ML-DFT (r2SCAN) predicts that Cu4Ag3IrPd6 (space group P2/c) has an E_f of -0.03 eV/atom.
ML-hybrid DFT (HSE06) predicts that SnGeSi2 (space group I-42d) has an ε_∞ of 13.4.
ML-r2SCAN with HSE06 band edges predicts that Ge vacancy in MgGeO3 (space group Cmcm) (in the growth that favours it most) (remark: further charges may be stable) has a formation energy (E_F = E_g/2) of 4.57 eV.
ML-r2SCAN+rVV10 predicts that ZrCl2 (2L) (remark: this method failed a lab check) has an interlayer separation energy of 0.251 J/m^2.
ML-r2SCAN+rVV10 gives C12H12CdCl2N2 (space group C2/c) an effective mass of electrons of 5.5 m_e.
ML-r2SCAN+rVV10 gives Rh(001) deposited on Mo2C(111) (remark: this method failed a lab check) a work of separation (WoS) of 4.59 J/m^2.
ML-DFT (r2SCAN) gives Mo26P (space group Im-3m) a bulk modulus of 272 GPa.
an ML model of a dielectric-dependent hybrid with spin–orbit coupling predicts that the BaZrO3/PbTi0.5Sn0.5O3 heterojunction, coherently strained to (001)-oriented GdScO3 (remark: this method failed a lab check) has a conduction band offset E_c(PbSn0.5Ti0.5O3) − E_c(BaZrO3) of -0.92 eV.
ML-DFT (r2SCAN) gives a Na2SnO3(101) slab (space group Pnma) a VBM depth below vacuum of 4.66 eV.
ML-HSE06 with spin–orbit coupling gives the GaSb0.3125As0.6875/In0.25Al0.75As0.5625Sb0.4375 heterojunction, coherently strained to (001)-oriented In0.4375Al0.5625Sb (remark: this method failed a lab check) a conduction band offset E_c(In0.25Al0.75As0.5625Sb0.4375) − E_c(GaAs0.6875Sb0.3125) of 0.89 eV.
ML-DFT (r2SCAN) predicts that a CaMg5P4(0001) slab (space group P-3m1) has a VBM depth below vacuum of 3.95 eV.
ML-r2SCAN+rVV10 gives Na3CuIn4Te8 (space group P-4) an average lattice thermal conductivity κ_L at 300 K without isotope scattering (Boltzmann transport equation, r2SCAN) of 0.77 W/(m K).
ML-r2SCAN with HSE06 band edges predicts that In_i in GaInO3 (space group P6_3cm) (growth conditions giving the lowest defect formation energy) (remark: further charges may be stable) has a formation energy (E_F = E_g/2) of 0.92 eV.
ML-DFT (r2SCAN) gives a Cr2RhPb(100) slab (space group I-4m2) a surface energy σ of 1.20 J/m^2.
ML-r2SCAN+rVV10 predicts that amorphous Sn0.6In0.25Mg0.15O1.72 (remark: a learned potential made the glass) has a formation energy per atom of -1.89 eV/atom.
ML-r2SCAN+rVV10 gives Sr(111) deposited on NbB(111) (remark: this method failed a lab check) a work of separation (WoS) of 1.95 J/m^2.
ML-r2SCAN, from the Fermi surface predicts that UFe4Co3Ir3 (space group Fd-3m) has a ⟨ω_p⟩ of 2.92 eV.
ML-DFT (r2SCAN) gives Mg2Cd3Te5 (space group I-4m2) an optical dielectric constant calculated with r2SCAN of 6.31.
ML-r2SCAN+U predicts that a Fr2Ni(NO3)4(001) slab (space group P-1) (from the bulk band edges) has a VBM depth below vacuum of 6.10 eV.
ML-HSE06 with spin–orbit coupling gives the GaSb/Al0.0625In0.9375P heterojunction, coherently strained to (110)-oriented GaSb (remark: this method failed a lab check) a valence band offset E_v(GaSb) − E_v(In0.9375Al0.0625P) of 0.86 eV.
ML-HSE06 with spin–orbit coupling gives GaAs0.0625Sb0.9375/AlSb on GaAs(110) (remark: this method failed a lab check) a conduction band offset E_c(AlSb) − E_c(GaAs0.0625Sb0.9375) of -0.17 eV.
ML-r2SCAN with HSE06 band edges gives Sn_Se in La4Si2O7Se3 (space group I4_1/amd) (growth conditions giving the lowest defect formation energy) (remark: further charges may be stable) a formation energy (E_F = E_g/2) of 3.01 eV.
ML-DFT (r2SCAN) predicts that an amorphous SiO2/HfO2 stack with an oxide layer whose cations are 50% scandium and 50% vanadium (remark: a learned potential made the glass; this method failed a lab check; the HfO2 is largely crystalline) has a ΔV_th of -0.157 V.
ML-r2SCAN+rVV10 predicts that the GaF3(11-20) [R-3c]/HfSiO4(110) [I4_1/amd] interface (remark: this method failed a lab check) has a work of interfacial separation of 1.68 J/m^2.
ML-r2SCAN+rVV10 predicts that amorphous Se80Hf20 oxide (remark: a learned potential made the glass) has an E of 46.8 GPa.
ML-DFT (r2SCAN) predicts that crystalline CuAu on amorphous ZrO2 (remark: a learned potential made the glass; this method failed a lab check) has a WF_eff of 4.59 eV.
ML-DFT (r2SCAN) predicts that V_N^{0} in Zr3AuN (space group Cmcm) (under nitrogen-rich conditions) has a formation energy E_f of 4.68 eV.
ML-DFT (r2SCAN) gives CuMo4Ge2 (space group R-3m) a Drude plasma energy ħΩ_p of 4.36 eV.
ML-r2SCAN with HSE06 band edges gives the AlSb(110)–Ti4P3 interface (remark: this method failed a lab check) an n-type SBH of 0.93 eV.
ML-DFT (r2SCAN) gives a KMnAs(112) slab (space group P4/nmm) a VBM depth below vacuum of 3.02 eV.
ML-r2SCAN+rVV10 with HSE06 band edges predicts that monolayer GeS on Ga(010) (remark: this method failed a lab check) has an n-type SBH of 1.03 eV.
ML-r2SCAN+rVV10 with HSE06 band edges predicts that Sb(0001) deposited on SrMoO4(112) has an n-type SBH of 1.27 eV.